Output of a DFT surrogate for real and hypothetical materials.

Compound	Space group	Case	Functional	E<sub>surf</sub> [J/m^2]
BaS<sub>4</sub>Si<sub>3</sub>(001) slab	P4/mmm	-	ML-r2SCAN	0.36
BiLa<sub>6</sub>Si<sub>2</sub>(130) slab	Immm	-	ML-r2SCAN	0.82
Se<sub>5</sub>Te(1-10) slab	P1	-	ML-r2SCAN+rVV10	0.22
Cu<sub>3</sub>IrO(100) slab	Cmcm	-	ML-r2SCAN	1.23
CaMgTe2	R-3m	(12-38) surface	ML-r2SCAN+rVV10	0.51
Ba<sub>2</sub>Cu<sub>2</sub>O<sub>5</sub>(031) slab	Pbam	-	ML-r2SCAN	0.71
La6SAg5	Cmmm	(010) surface	ML-r2SCAN	0.74
S<sub>40</sub>Ti<sub>37</sub>(010) slab	Ibam	-	ML-r2SCAN	0.88
As<sub>2</sub>HfMg(01-13) slab	P-3m1	-	ML-r2SCAN	0.88
BaPtV<sub>6</sub>(001) slab	P4/mmm	-	ML-PBEsol	0.40
AlC<sub>2</sub>OSc<sub>4</sub>(10-10) slab	P6<sub>3</sub>mc	-	ML-r2SCAN	1.34
Ca<sub>2</sub>N<sub>6</sub>Ta<sub>3</sub>(11-23) slab	P6<sub>3</sub>/mcm	-	ML-r2SCAN	1.22
Li3WN3	Cc	(010) surface	ML-r2SCAN	1.15
BiF<sub>5</sub>Sn(114) slab	P4mm	-	ML-r2SCAN+rVV10	0.34
BRu<sub>2</sub>V(110) slab	Cmcm	-	ML-r2SCAN	2.96
BeCo<sub>2</sub>Si(331) slab	Fm-3m	-	ML-r2SCAN	2.79
Cl<sub>15</sub>Na<sub>4</sub>Pr<sub>3</sub>Rb<sub>2</sub>(01-12) slab	R3	-	ML-r2SCAN+rVV10	0.32
Ag<sub>2</sub>CuMg<sub>5</sub>(113) slab	P-4m2	-	ML-r2SCAN	0.92
Ca<sub>2</sub>HgO<sub>3</sub>(010) slab	Cc	-	ML-r2SCAN	0.69
B<sub>3</sub>Fe<sub>10</sub>Ga(110) slab	Fm-3m	-	ML-r2SCAN	2.41
MoPtRuW(011) slab	Pmmm	-	ML-LDA	3.29
F<sub>2</sub>O<sub>2</sub>RbV(201) slab	Pnma	-	ML-r2SCAN+rVV10	0.34
Ca<sub>2</sub>O<sub>9</sub>Th<sub>3</sub>(001) slab	P2<sub>1</sub>	-	ML-r2SCAN	0.86
BaGe<sub>3</sub>HfO<sub>9</sub>(11-20) slab	P-6c2	-	ML-r2SCAN	1.26